Zr₃Th₄Na₂Cl₂O₁₄ (P-1, triclinic), at 300 kelvin by ML-r²SCAN -> phonon thermal diffusivity 1.39 mm²/s
YSi4Sb (F-43m) by ML-r²SCAN -> K/G 2.09
monoclinic BaBiO₃ (10-1)/orthorhombic Sr₂Si (100), lattice match 2 by ML-r2SCAN+rVV10 -> minimum distance across the interface d_min 2.15 angstrom
Tl2In2PdCl4F2 (Amm2) by ML-r2SCAN+rVV10 -> electron effective mass along [001] 1.20 mₑ
Ti₁₆HgPd₇Sm₈ (I-4m2, tetragonal) by ML-r²SCAN -> average volume per atom 20.3 Å^3/atom
Y₈ScZn₃Sb₉Pd₁₅ (Fddd, orthorhombic) by ML-r²SCAN -> ρλ figure of merit along the worst transport axis 59 ×10⁻¹⁶ Ω m²
Sc5Al2Zr4 (C2/m) by ML-r²SCAN -> D_calc 4.37 g/cc
Bi₄V₄CaRb₆O₂₀ (P1, triclinic) by ML-r²SCAN -> VB1–VB2 splitting 0.075 eV
Te₂H₈N₂O₇V₂Zn₂ (P2₁, monoclinic) by ML-r2SCAN+U+rVV10 -> T_Debye 310 K
Sr₆SeS₅ (C2/m, monoclinic) by ML-r2SCAN+rVV10 -> largest gap in the vibrational density of states (VDOS) 3 cm-1
R-3m RbHoO2(10-14) on P21/c Ba2Bi2O5(100) by ML-r2SCAN+rVV10 -> minimum distance across the interface d_min 2.36 angstrom
Ta₅Se₈ (P6₃/mmc, hexagonal) by ML-r²SCAN -> vibrational free energy at 1000 K -387 meV/atom
PtPd₁₂Mg₃ (P4/mmm, tetragonal) by ML-r²SCAN -> dip reflectivity R_dip 57.2 %
ZnNiSr₂ (R3m, rhombohedral), (11-20) surface by ML-r²SCAN -> directionally averaged tensile surface stress 0.24 N/m
Hf2Rh (Fd-3m) by ML-r²SCAN -> Poisson's ratio ν 0.345
AuCuCa₆ (P-31c, trigonal) by ML-r²SCAN -> D_calc 2.92 g/cc
Fe2TiIr3 (Cmmm) by ML-r²SCAN -> unscreened free-electron (Drude) plasma energy 3.62 eV
LaBi₃B₄O₁₂ (P4/nmm, tetragonal), (100) surface, from the bulk band edges by ML-r2SCAN+U -> CBM depth below vacuum 2.74 eV
ZrNiAg (I4mm) by ML-r²SCAN -> absorptive part of the interband relative permittivity at 1 eV 14.3
Hf₃YN₃ (I4₁32, cubic) by ML-r²SCAN -> ratio of absorption cross-section to particle volume for a small sphere suspended in water at wavelengths of 700 to 1350 nm 6.06 μm²/μm³
C17H14Br2O3 (P-1) by ML-r2SCAN with spin–orbit coupling -> conduction-band spin-splitting coefficient α 0.0000 eV Å
PdBi₂Mg₂N (P6₃/mmc, hexagonal) by ML-r²SCAN -> min. plasma freq. 2.55 eV
PdMo₃V₄ (P4/mmm, tetragonal) by ML-r²SCAN -> energy of formation including the spin-orbit interaction -0.11 eV/atom
V3C2 (R-3m) by ML-r²SCAN -> vibrational free energy at 200 K 73.8 meV/atom